Surrogate-model predictions

According to ML-r2SCAN+rVV10, the P63/mmc Tm (10-11)/P63/mmc Pt2Si3 (0001) interface has a work of separation W_sep of 3.77 J m⁻².
According to ML-r2SCAN+rVV10, the Pm-3m NdZn (100)/I4/mmm HfH2 (112) interface has a work of separation W_sep of 2.25 J m⁻².
At the ML-r2SCAN+rVV10 level, Pm-3m YPd3(110) on Pnma Cr3C2(001) shows a work of separation W_sep of 3.56 J m⁻².
According to ML-r2SCAN+rVV10, the Fm-3m Pt (111)/R-3m BaNiF6 (11-20) interface (remark: this method failed a lab check: work of separation) has a work of separation W_sep of 1.02 J m⁻².
According to ML-r2SCAN+rVV10, the P63/mmc NiAs (10-10)/Pnma SrCaSn (100) interface (remark: this method failed a lab check: work of separation) has a work of separation W_sep of 1.61 J m⁻².
According to ML-r2SCAN+rVV10, the Fm-3m Ca (110)/Im-3m V (100) interface has a work of separation W_sep of 1.67 J m⁻².
According to ML-r2SCAN+rVV10, the polar orthorhombic hafnia-structured HfO2 (110)/Re (0001) interface (remark: this method failed a lab check: a work of adhesion's change between two substrates) has a work of separation W_sep of 1.9 J m⁻².
According to ML-r2SCAN+rVV10, the Fm-3m Ir2P (100)/P63/mmc VP (10-10) interface has a work of separation W_sep of 4.55 J m⁻².
According to ML-r2SCAN+rVV10, the Fd-3m LaRh2 (111)/Pm-3m NbRh3 (111) interface has a work of separation W_sep of 3.52 J m⁻².
At the ML-r2SCAN+rVV10 level, the Im-3m Nb (110)/I4/mcm W5Si3 (101) interface shows a work of separation W_sep of 4.52 J m⁻².
At the ML-r2SCAN+rVV10 level, the Pm-3n Nb3Pt (100)/I41/amd Sn (110) interface shows a work of separation W_sep of 3.17 J m⁻².
According to ML-r2SCAN+rVV10, the P63/mmc Tl (10-10)/Pnma IrSi (011) interface has a work of separation W_sep of 1.7 J m⁻².
According to ML-r2SCAN+rVV10, the P63/m Si3N4 (10-10)/P-3m1 MgBe2N2 (0001) interface has a work of separation W_sep of 2.66 J m⁻².
At the ML-r2SCAN+rVV10 level, the I4/mcm Zr2Ni (211)/P63/mmc Nb2GaC (0001) interface shows a work of separation W_sep of 4.22 J m⁻².
According to ML-r2SCAN+rVV10, the Pa-3 PdAs2 (110)/P21/m TiS3 (001) interface (remark: this method failed a lab check: work of separation) has a work of separation W_sep of 0.42 J m⁻².
According to ML-r2SCAN+rVV10, the P42/mnm MoO2 (100)/Pm-3m NbIr3 (111) interface has a work of separation W_sep of 2.65 J m⁻².